Predictions of a model fitted to DFT for known or invented materials (not simulated directly):

At the ML-r2SCAN meta-GGA level, La2TaNbO2N4(0 1 1) surface (space group P1) (from the bulk band edges) shows a valence band maximum below the vacuum level of 4.35 eV.